Within ML-r2SCAN+rVV10, P63/mmc Re(10-10) on I41/amd YVO4(100) (remark: this method failed a lab check) is found to have an ideal work of separation of 1.5 J m⁻².
Within ML-r2SCAN+rVV10, VNi₃ (001) on a rhombohedral Al₂O₃ (011̄2) substrate (remark: this method failed a lab check) is found to have an ideal work of separation of 2.2 J m⁻².
Within ML-r2SCAN+rVV10, Ba₂Nb₅O₉ (001) on a triclinic HfZrO₄ (101) [baddeleyite (-101)] substrate (remark: this method failed a lab check) is found to have an ideal work of separation of 1.8 J m⁻².
Within ML-r2SCAN+rVV10, GeSe (001) on a LaN (100) substrate (remark: this method failed a lab check) is found to have an ideal work of separation of 1.1 J m⁻².